* ordered Ta0.5Nb0.5SiN3 (No. 15): ML-r2SCAN average electron effective mass 0.90 m0